Rough figures, taken from calculations and perturbed at random

With approximate DFT-HSE06, we obtain for a native O interstitial (O_{i}) in o-hafnium oxide (Pca2_1) (remark: the host may rearrange around O_i(+2)) an ε(2+/0) − Ev of 0.84 eV.